These calculated values have been blurred a little, so none is exact.

Entry for monolayer YOBr stacked on monolayer HfS₂ (remark: this method failed a lab check: barrier for holes): approximate r2SCAN+rVV10 with HSE06 band edges hole barrier from the lower sheet into the upper = 0.9 eV.
Next is monolayer HfSe₃ stacked on monolayer PbI₂ (remark: this method failed a lab check: barrier for holes), where approximate r2SCAN+rVV10 with HSE06 band edges puts the hole barrier from the lower sheet into the upper at -1.6 eV.
System: CdI2 on BiBrTe (remark: this method failed a lab check: barrier for holes); functional: approximate r2SCAN+rVV10 with HSE06 band edges; hole barrier from the lower sheet into the upper: about 0.68 eV.
For the hole barrier from the lower sheet into the upper of monolayer BiOBr stacked on monolayer SnS₂ (remark: this method failed a lab check: barrier for holes), approximate r2SCAN+rVV10 with HSE06 band edges yields about 0.6 eV.
For a system consisting of Bi2Te2Se on antimonene (remark: unreliable, as it has next to no gap; this method failed a lab check: barrier for holes), the approximate r2SCAN+rVV10 with HSE06 band edges hole barrier from the lower sheet into the upper is 0.86 eV.
The approximate r2SCAN+rVV10 with HSE06 band edges value of the hole barrier from the lower sheet into the upper for HfSeS on HfS2 (remark: this method failed a lab check: barrier for holes) is -1.3 eV.
Note on monolayer WTe₂ stacked on monolayer Mo₀.₂₅W₀.₇₅Se₂ (remark: this method failed a lab check: barrier for holes): hole barrier from the lower sheet into the upper with approximate r2SCAN+rVV10 with HSE06 band edges is about -0.96 eV.
For the hole barrier from the lower sheet into the upper for monolayer MoTeSe stacked on monolayer HfS₂ (remark: this method failed a lab check: barrier for holes), the approximate r2SCAN+rVV10 with HSE06 band edges value is -1.30 eV.
The approximate r2SCAN+rVV10 with HSE06 band edges result for the hole barrier from the lower sheet into the upper of monolayer LaOBr stacked on monolayer Mo₀.₇₅W₀.₂₅Te₂ (remark: this method failed a lab check: barrier for holes) is 2.99 eV.
Density functional theory with approximate r2SCAN+rVV10 with HSE06 band edges puts the hole barrier from the lower sheet into the upper for monolayer PtTe₂ stacked on monolayer PtSe₂ (remark: this method failed a lab check: barrier for holes) at about -1.0 eV.
